Estimates, from a fitted model

# ML-estimated Poisson's ratio; ML-estimated temperature of fusion [kelvin]; ML-estimated volume per atom [Å³]; ML-estimated bulk modulus B [GPa]
Co2SO4 (P21/c) = 0.30, 1200, 11.92, 81
NbSnW = 0.29, 2000, 18.18, 179
H10C3ClN = 0.31, 300, 9.33, 10.6
Dy0.04Pr0.96N (Fm-3m) = 0.25, 2400, 17.19, 138
Ta0.85Nb0.15C0.98 = 0.23, 3900, 10.95, 341
BiC2P10H3 = 0.23, 710, 18.05, 21.5
Cr2Ru0.85V0.15B2 = 0.24, 2000, 9.60, 272
K3Sb2AsF18 = 0.25, 560, 15.84, 11.3
H4ZrC4N = 0.29, 780, 10.50, 25.6
Ti4AlN1.2O1.8 = 0.24, 2200, 11.59, 198
Ti4ZnC4N = 0.23, 2300, 10.43, 214
La2FePd2 = 0.38, 1100, 22.3, 74
CaAl0.03Pr0.97CrO4 = 0.26, 2400, 12.38, 149
Rb0.6K0.4HoO2 = 0.24, 2100, 16.51, 86
Eu5In1.6Ga0.4Sb6 = 0.26, 1300, 31.9, 41.0
AsCl5 = 0.28, 250, 28.9, 7.6
CdN2Sr2 = 0.27, 1400, 20.2, 67
EuTi2S (P63/mmc) = 0.24, 1800, 20.0, 71
CrC4BrO5 = 0.29, 760, 17.50, 14.8
H2GeO = 0.27, 410, 12.43, 14.7
Er2B8CuS16 = 0.29, 1100, 19.06, 43.7